| Compound | Symmetry | Method | Largest spin moment within a sphere [μB] |
|---|---|---|---|
| ScMn3CrAg5 | P4/mmm | ML-r²SCAN | 4.2 |
| salesite CuIO$_{4}$H | - | ML-r2SCAN+rVV10 | 0.7 |
| Mn2Zn9Si4Pd9 | P4/mmm | ML-r²SCAN | 3.9 |
| TiCeF$_{6}$ | P$\bar{1}$ | ML-r2SCAN+U | 0.9 |
| Mn$_{4}$SrP$_{2}$ | Cmmm | ML-r²SCAN | 3.6 |
| V$_{3}$Mn$_{3}$H$_{2}$ | R32 | ML-r²SCAN | 2.9 |
| Ir$_{4}$In$_{9}$Zn$_{2}$Y$_{9}$ | P$\bar{6}$2m | ML-r²SCAN | 0.2 |
| Pd$_{5}$Ag$_{3}$Co$_{2}$AlO$_{15}$ | C2/m | ML-r2SCAN+U | 2.3 |
| NiCoHf$_{2}$ | P2$_{1}$/m | ML-r²SCAN | 0.7 |
| V$_{2}$BaF$_{12}$ | P3m1 | ML-r²SCAN | 0.8 |
| Sn$_{2}$FeAl$_{2}$Mg$_{2}$ | Cm | ML-r²SCAN | 2.0 |
| Fe$_{16}$Ga$_{4}$CrAl | P$\bar{3}$m1 | ML-r²SCAN | 2.9 |
| NiTaBr$_{2}$O$_{6}$ | P$\bar{1}$ | ML-r2SCAN+U | 1.6 |
| Cs2CoI4 | P21/m | ML-r2SCAN+U+rVV10 | 2.6 |
| Pd$_{6}$RuMn | C2/m | ML-r²SCAN | 4.1 |
| Sn$_{5}$Fe$_{6}$Ga$_{5}$Al$_{6}$ | P2$_{1}$ | ML-r²SCAN | 2.0 |